ML estimates for possibly hypothetical materials (not calculations).

Calculations on the tetragonal lanthanum oxyfluoride (001)/tetragonal Zr$_{3}$GeO$_{8}$(101) heterojunction with ML-r2SCAN+rVV10 with HSE06 band edges yield a valence offset (film less substrate) of 0.6 eV.
With ML-r2SCAN+rVV10 with HSE06 band edges, we obtain for the trigonal CaZn$_{2}$As$_{2}$(10$\bar{1}$1)/monoclinic InGa$_{3}$N$_{4}$(010) [wurtzite (11-20)] heterojunction a valence offset (film less substrate) of 1.6 eV.